Surrogate-model predictions

We ran ML-estimated r2SCAN+rVV10 on the Ge(110) [Fd3̄m]/PrOBr(001) [P4/nmm] interface and found that its work of separation per unit area is 0.3 J m-2.

When the HoTl(110) [Pm3̄m]/Pt₃Ge₂(100) [Pnma] interface is calculated with ML-estimated r2SCAN+rVV10, the work of separation per unit area is 3.3 J m-2.

We ran ML-estimated r2SCAN+rVV10 on the Ta₅Si₃(101) [I4/mcm]/K₃As(101̄0) [P6₃/mmc] interface (remark: this method failed a lab check: work of separation) and found that its work of separation per unit area is 1.3 J m-2.

When I4/mmm TaNi2(001) on Fm-3m PbTe(100) is calculated with ML-estimated r2SCAN+rVV10 (remark: this method failed a lab check: work of separation), the work of separation per unit area is 2.2 J m-2.

When the V₂AlC(101̄0) [P6₃/mmc]/Ag(100) [Fm3̄m] interface is calculated with ML-estimated r2SCAN+rVV10, the work of separation per unit area is 1.6 J m-2.

When the Rh(111) [Fm3̄m]/AuSn₄(010) [Ccce] interface is calculated with ML-estimated r2SCAN+rVV10, the work of separation per unit area is 2.9 J m-2.

We ran ML-estimated r2SCAN+rVV10 on the VRh₃(100) [Pm3̄m]/InBi(001) [P4/nmm] interface and found that its work of separation per unit area is 2.7 J m-2.

We ran ML-estimated r2SCAN+rVV10 on Pmc21 ScAlN2(010) [wurtzite (10-10)] on Pm-3m CsBr(110) and found that its work of separation per unit area is 0.6 J m-2.

We ran ML-estimated r2SCAN+rVV10 on P6/mmm CoSn(0001) on Fm-3m Ac(111) and found that its work of separation per unit area is 3 J m-2.

When P63/mmc Ta2AlC(0001) on I-42d CuInS2(101) is calculated with ML-estimated r2SCAN+rVV10 (remark: this method failed a lab check: work of separation), the work of separation per unit area is 3.4 J m-2.

We ran ML-estimated r2SCAN+rVV10 on the RhSi(110) [P2₁3]/RbBr(100) [Fm3̄m] interface (remark: this method failed a lab check: work of separation) and found that its work of separation per unit area is 0.3 J m-2.

We ran ML-estimated r2SCAN+rVV10 on the Cu₃Al(021) [Pmmn]/ZrPtGe(001) [Pnma] interface and found that its work of separation per unit area is 3.2 J m-2.

When the Co₂Al₉(011) [P2₁/c]/Au(100) [Fm3̄m] interface is calculated with ML-estimated r2SCAN+rVV10, the work of separation per unit area is 3.1 J m-2.

When the CuInS₂(101) [I4̄2d]/Cu₂ZnGeSe₄(101) [I4̄2m] interface is calculated with ML-estimated r2SCAN+rVV10, the work of separation per unit area is 1.6 J m-2.

We ran ML-estimated r2SCAN+rVV10 on the Nb₂O₅(111)/Ce(001) interface (remark: this method failed a lab check: a work of adhesion's change between two substrates) and found that its interface separation energy is 2.6 J m-2.

We ran ML-estimated r2SCAN+rVV10 on P-31c Ti6O(10-10) on P63mc Ru7B3(10-10) and found that its work of separation per unit area is 5.7 J m-2.

We ran ML-estimated r2SCAN+rVV10 on the VIr₃(110) [Pm3̄m]/Pd₇Se₂(100) [P2₁/c] interface and found that its work of separation per unit area is 4 J m-2.

We ran ML-estimated r2SCAN+rVV10 on the YF₃(010) [Pnma]/Xe(110) [Fm3̄m] interface and found that its work of separation per unit area is 0.2 J m-2.

We ran ML-estimated r2SCAN+rVV10 on Pm-3m Pd3Sn(100) on Pca21 Bi2MoO6(110) (remark: this method failed a lab check: work of separation) and found that its work of separation per unit area is 1.2 J m-2.

When the VNi₃(001) [I4/mmm]/SrWO₄(001) [I4₁/a] interface is calculated with ML-estimated r2SCAN+rVV10 (remark: this method failed a lab check: work of separation), the work of separation per unit area is 1.4 J m-2.

When the LiTa₃O₈(110) [C2/c]/BaTiF₆(011̄2) [R3̄m] interface is calculated with ML-estimated r2SCAN+rVV10, the work of separation per unit area is 0.8 J m-2.

When the Pt₂Si(101) [I4/mmm]/Rb₂O(111) [Fm3̄m] interface is calculated with ML-estimated r2SCAN+rVV10 (remark: this method failed a lab check: work of separation), the work of separation per unit area is 0.7 J m-2.

We ran ML-estimated r2SCAN+rVV10 on the Ta₂Ni(211) [I4/mcm]/Al(111) [Fm3̄m] interface and found that its work of separation per unit area is 4.2 J m-2.

We ran ML-estimated r2SCAN+rVV10 on P-3m1 Ta2C(0001) on P-3m1 CaMg2N2(0001) (remark: this method failed a lab check: work of separation) and found that its work of separation per unit area is 1.3 J m-2.

When Fd-3m LiGa(111) on P6222 NbSi2(0001) is calculated with ML-estimated r2SCAN+rVV10, the work of separation per unit area is 1.5 J m-2.

When the NdCd(110) [Pm3̄m]/SnSe₂(0001) [P3̄m1] interface is calculated with ML-estimated r2SCAN+rVV10 (remark: this method failed a lab check: work of separation), the work of separation per unit area is 2 J m-2.

We ran ML-estimated r2SCAN+rVV10 on the Ta₃B₂(111) [P4/mbm]/Rh₂P(111) [Fm3̄m] interface and found that its work of separation per unit area is 3.9 J m-2.

We ran ML-estimated r2SCAN+rVV10 on the BaPdS₂(110) [Cmcm]/Ag₂MoO₄(111) [Fd3̄m] interface and found that its work of separation per unit area is 1 J m-2.

We ran ML-estimated r2SCAN+rVV10 on the Ir(111) [Fm3̄m]/RbDyS₂(101̄1) [R3̄m] interface (remark: this method failed a lab check: work of separation) and found that its work of separation per unit area is 1.2 J m-2.

When the Nb₃Al₂C(100) [P4₁32]/TiRe(100) [Pm3̄m] interface is calculated with ML-estimated r2SCAN+rVV10, the work of separation per unit area is 6.5 J m-2.

We ran ML-estimated r2SCAN+rVV10 on the NbC(001)/Co(0001) interface (remark: this method has passed no lab check, and failed one on pairs that react) and found that its interface separation energy is 3.1 J m-2.

We ran ML-estimated r2SCAN+rVV10 on the Sn(100) [I4₁/amd]/CoPt(100) [P4/mmm] interface and found that its work of separation per unit area is 3.4 J m-2.